Output of a DFT surrogate for known or invented materials (not calculations)

| Crystal | Symmetry | Functional | Remark | Theoretical minimum κ$_{L}$ [W/(m K)] |
|---|---|---|---|---|
| Ca3Ga2Ge3 | Cmcm | ML-r2SCAN | probably metallic, and in good metals electrons carry most of the heat | 0.690 |
| tetragonal Au$_{2}$Ga$_{2}$Sb | P4/mmm | ML-r2SCAN | probably metallic, and in good metals electrons carry most of the heat | 0.410 |
| monoclinic intermetallic Co$_{4}$Al$_{13}$ | C2/m | ML-r2SCAN | probably metallic, and in good metals electrons carry most of the heat | 1.55 |
| orthorhombic ZrCo$_{2}$C$_{2}$ (zirconium cobalt carbide) | Immm | ML-r2SCAN | probably metallic, and in good metals electrons carry most of the heat | 1.82 |
| triclinic C$_{8}$H$_{13}$CdI$_{2}$N$_{5}$O$_{4}$ | P$\bar{1}$ | ML-r2SCAN+rVV10 | - | 0.643 |
| TiMn4Nb | P-3m1 | ML-r2SCAN | probably metallic, and in good metals electrons carry most of the heat | 1.21 |
| orthorhombic Ag$_{3}$F$_{4}$Sn | Pmm2 | ML-r2SCAN | probably metallic, and in good metals electrons carry most of the heat | 0.540 |
| monoclinic Th$_{2}$NiSi$_{2}$ (thorium nickel silicide) | C2/m | ML-r2SCAN | probably metallic, and in good metals electrons carry most of the heat | 0.687 |